| formula | space group | case | functional | remark | result |
|---|---|---|---|---|---|
| amorphous As27Ga12Te61 | - | - | ML-r2SCAN with HSE06's shift | a learned potential made the glass; this method failed a lab check | estimated Tauc optical gap 0.73 eV |
| trigonal Cs<sub>2</sub>PtC<sub>2</sub>(11-20)/monoclinic Cu<sub>2</sub>GeSe<sub>3</sub>(010) interface | - | - | ML-r2SCAN+rVV10 | this method failed a lab check | interface separation energy 0.71 J/m^2 |
| MgPa<sub>2</sub>O<sub>6</sub> | #12 | (201) surface plane, from the bulk band edges | ML-r2SCAN | - | ionization potential 7.04 eV |
| ZrScP | P4/nmm | Sc and Zr on each other's sites, charge: 0 | ML-r2SCAN | - | formation energy of a close antisite pair 0.41 eV |
| OsPTe | #14 | (010) surface plane, from the bulk band edges | ML-HSE06 | - | ionization potential 5.37 eV |
| interface of InAs with Al<sub>0.5</sub>Ga<sub>0.5</sub>As<sub>0.25</sub>Sb<sub>0.75</sub>, (001) orientation, at the in-plane lattice constant of InAs<sub>0.875</sub>P<sub>0.125</sub> | - | - | ML-HSE06 + spin-orbit coupling | this method failed a lab check | valence band lineup (first layer measured from the second layer) -0.30 eV |
| K2RbAlP2 | Ibam | (141) surface | ML-r2SCAN | - | H adsorption energy (r2SCAN) 0.27 eV |
| IrSi on diamond(001) | - | - | ML-r2SCAN | - | interface energy per unit area 3.97 J/m^2 |
| tetragonal NbP(103) contact to hexagonal AlN(11-20) | - | - | ML-r2SCAN+rVV10 with HSE06 band edges | this method failed a lab check | E<sub>c</sub> − E<sub>F</sub> at the interface 2.81 eV |
| Yb7NbAl14Fe2Ge16 | P31m | - | ML-r2SCAN | - | elastic shear modulus 51 GPa |
| Y<sub>3</sub>Si<sub>5</sub> deposited on c-BN(001) | - | - | ML-r2SCAN | - | interface energy per unit area 3.04 J/m^2 |
| Mg<sub>4</sub>(BH<sub>4</sub>)(BO<sub>3</sub>)<sub>2</sub>F | #14 | - | ML-r2SCAN+rVV10 | - | effective mass of holes 6.8 m_0 |